ML estimates for materials that may not exist (not first-principles results):

crystal, symmetry, method, remark, result
C10H14FNO3, P21, ML-r²SCAN+rVV10, -, effective hole mass 11.5 m0
Ru(0001) on a Ca-terminated CaTiO3(010) (orthorhombic perovskite structure) substrate, -, ML-r²SCAN+rVV10, this method failed a lab check, W_sep 1.14 J m⁻²